Surrogate-model predictions

estimated HSE06 gives a substitutional F impurity at the P site paired with a substitutional Ga impurity at the P site (FP–GaP) in zinc-blende InP (remark: shallow levels aren't counted) a (1+/0) defect level above the top of the valence band of 0.61 eV.

surrogate HSE06 gives a substitutional S impurity at the N site paired with Ni in an interstitial position (S_N–Ni_i) in wurtzite AlN (space group P63mc, no. 186) (remark: shallow levels aren't counted) a (3+/2+) defect level above the top of the valence band of 0.61 eV.

estimated HSE06 predicts that a substitutional Fe impurity at the Si site paired with vanadium in an interstitial position in zinc-blende SiGe (atomically ordered alloy) (remark: shallow levels aren't counted) has a (2+/1+) defect level above the top of the valence band of 0.14 eV.

ML-estimated HSE06 gives a substitutional Ca impurity at the Al site paired with Na in an interstitial position (Ca_Al–Na_i) in α-Al2O3 (remark: shallow levels aren't counted) a (2+/1+) defect level above the top of the valence band of 0.37 eV.

ML-estimated HSE06 gives a substitutional Sr impurity at the Hf site paired with Fe in an interstitial position (Sr_Hf–Fe_i) in HfO2 (space group Pca21, no. 29) (remark: shallow levels aren't counted) a (1+/0) defect level above the top of the valence band of 2.33 eV.

ML-HSE06 predicts that a substitutional Ca impurity at the Si site paired with interstitial O (Ca_Si–O_i) in alpha-quartz SiO2 (space group P3221, no. 154) (remark: shallow levels aren't counted) has a (1-/2-) defect level above the top of the valence band of 4.29 eV.

ML-HSE06 predicts that a substitutional Cd impurity at the Ga site paired with Cl in an interstitial position (Cd_Ga–Cl_i) in wurtzite GaN (remark: shallow levels aren't counted) has a (1-/2-) defect level above the top of the valence band of 3.01 eV.

estimated HSE06 gives a substitutional Be impurity at the Si site paired with a substitutional O impurity at the N site (BeSi–ON) in beta-Si3N4 (space group P63/m, no. 176) (remark: shallow levels aren't counted) a (0/1-) defect level above the top of the valence band of 0.53 eV.

surrogate HSE06 predicts that Ca on La's site next to Zr on La's site in hexagonal La2O3 (space group P-3m1) (remark: shallow levels aren't counted) has a (1+/0) defect level above the top of the valence band of 0.66 eV.

surrogate HSE06 gives a C-on-Si antisite paired with a substitutional Sn impurity at the C site (CSi–SnC) in 4H-SiC (remark: shallow levels aren't counted) a (2+/1+) defect level above the top of the valence band of 0.38 eV.

surrogate HSE06 predicts that a substitutional Mg atom paired with F in an interstitial position (Mg_C–F_i) in C (space group Fd-3m, no. 227) (remark: shallow levels aren't counted) has a (2-/3-) defect level above the top of the valence band of 4.91 eV.

ML-HSE06 gives a substitutional N impurity at the F site paired with a substitutional Zn impurity at the Ca site (NF–ZnCa) in CaF2 (space group Fm-3m, no. 225) (remark: shallow levels aren't counted) a (2-/4-) defect level above the top of the valence band of 9.16 eV.

ML-estimated HSE06 gives a substitutional Zn impurity at the Al site paired with F in an interstitial position (Zn_Al–F_i) in rhombohedral LaAlO3 (remark: shallow levels aren't counted) a (0/1-) defect level above the top of the valence band of 1.11 eV.

surrogate HSE06 predicts that a substitutional Ti impurity at the Mo site paired with Co in an interstitial position (Ti_Mo–Co_i) in 2H-MoS2 (space group P63/mmc, no. 194) (remark: shallow levels aren't counted) has a (0/1-) defect level above the top of the valence band of 0.22 eV.

estimated HSE06 gives a substitutional Ge impurity at the Ga site paired with interstitial Ga (Ge_Ga–Ga_i) in beta-Ga2O3 (remark: shallow levels aren't counted) a (4+/2+) defect level above the top of the valence band of 3.11 eV.

estimated HSE06 gives a substitutional Se impurity at the O site paired with F in an interstitial position (Se_O–F_i) in HfZrO4 (space group Pc, no. 7) (atomically ordered alloy) (remark: shallow levels aren't counted) a (1+/1-) defect level above the top of the valence band of 2.25 eV.

surrogate HSE06 gives a substitutional Ta impurity at the Si site paired with a vacant Hf site (TaSi–VHf) in HfSiO4 (space group I41/amd, no. 141) (remark: shallow levels aren't counted) a (1+/1-) defect level above the top of the valence band of 1.43 eV.

ML-HSE06 gives a B-on-N antisite paired with Na in an interstitial position (B_N–Na_i) in hexagonal BN (remark: shallow levels aren't counted) a (0/1-) defect level above the top of the valence band of 3.14 eV.

ML-HSE06 predicts that Na on Ti's site next to W on Ti's site in rutile TiO2 (space group P42/mnm) (remark: shallow levels aren't counted) has a (1-/2-) defect level above the top of the valence band of 2.88 eV.

surrogate HSE06 predicts that a substitutional Ge impurity at the Zr site paired with C in an interstitial position (Ge_Zr–C_i) in monoclinic ZrO2 (space group P21/c, no. 14) (remark: shallow levels aren't counted) has a (4+/2+) defect level above the top of the valence band of 2.43 eV.

ML-estimated HSE06 predicts that a substitutional Ge impurity at the Zn site paired with a substitutional La impurity at the Zn site (GeZn–LaZn) in zinc-blende ZnSe (remark: shallow levels aren't counted) has a (3+/1+) defect level above the top of the valence band of 1.05 eV.

ML-predicted HSE06 predicts that a substitutional N impurity at the O site paired with a substitutional Te impurity at the O site (NO–TeO) in α-quartz GeO2 (remark: shallow levels aren't counted) has a (1+/0) defect level above the top of the valence band of 2.92 eV.

surrogate HSE06 gives Ge on Al's site next to interstitial Co in zinc-blende AlAs (space group F-43m) (remark: shallow levels aren't counted) a (1+/0) defect level above the top of the valence band of 1.88 eV.

ML-HSE06 gives Cd on Mg's site next to Li on Mg's site in MgO (space group Fm-3m) (remark: shallow levels aren't counted) a (1+/0) defect level above the top of the valence band of 0.4 eV.

ML-estimated HSE06 gives interstitial O paired with vanadium in an interstitial position in sinoite (Si2N2O) (remark: shallow levels aren't counted) a (2+/1+) defect level above the top of the valence band of 1.28 eV.

ML-estimated HSE06 predicts that a substitutional N impurity at the O site paired with Li in an interstitial position (N_O–Li_i) in cubic Sc2O3 (space group Ia-3, no. 206) (remark: shallow levels aren't counted) has a (5+/3+) defect level above the top of the valence band of 1.19 eV.

ML-estimated HSE06 gives a substitutional B impurity at the W site paired with K in an interstitial position (B_W–K_i) in 2H-WSe2 (remark: shallow levels aren't counted) a (0/1-) defect level above the top of the valence band of 0.34 eV.